Learned estimates of DFT results:

[ML-r²SCAN] Sc3Hf2Sn3 (041) surface [Cmcm, orthorhombic]: adsorption energy E_ads of C at the r2SCAN level = 0.76 eV
[ML-r2SCAN+rVV10] CsAlS4 [P4/ncc, tetragonal]: bulk elastic modulus = 23.8 GPa
[ML-r²SCAN] ordered Zr2W1.5Mo1.5Re (10-17) surface [R-3m, rhombohedral]: specific surface energy = 3.10 J/m^2
[ML-r2SCAN+rVV10] niobium(V) fluoride [C2/m, monoclinic]: estimated electronic band gap = 5.57 eV
[ML-r2SCAN+rVV10] bilayer Sb4Te3S3 (remark: this method failed a lab check): interfacial work of separation = 0.301 J/m^2
[ML-r2SCAN+rVV10] V(110)/ZnO(10−10) interface (remark: this method failed a lab check): ideal work of separation (W_sep) = 2.92 J/m^2
[ML-r2SCAN+rVV10] CsRhSn2Te6 [P312, trigonal]: formation energy per atom = -0.43 eV/atom
[ML-r²SCAN] ScTi2TeN [Cmmm, orthorhombic]: bulk elastic modulus = 123 GPa
[ML-r2SCAN with HSE06 band edges] dicalcium stannide [Pnma, orthorhombic], substitutional C on the Sn site (C_Sn) (remark: further charges may be stable): trap level Et − Ev (1+/0) = 0.04 eV
[ML-HSE06 + SOC] AlAs/In0.4375Al0.5625As on GaAs(001) (remark: this method failed a lab check): conduction band lineup (In0.4375Al0.5625As measured from AlAs) = 0.07 eV
[ML-r2SCAN with HSE06 band edges] CaCd2P2 [P-3m1, trigonal], substitutional Mg on the Ca site (Mg_Ca) (remark: further charges may be stable): trap level Et − Ev (1+/0) = 0.01 eV
[ML-r2SCAN+rVV10] MgB2(10-11) (P6/mmm) grown on SrTiO3(110) (Pm-3m), fit 3 (remark: this method failed a lab check): separation work = 1.66 J/m^2